Predictions of a model fitted to DFT for real and hypothetical materials:

Task: estimate the ML-r2SCAN meta-GGA result for cubic Pb$_2$MgWO$_6$.
Answer: G 74 GPa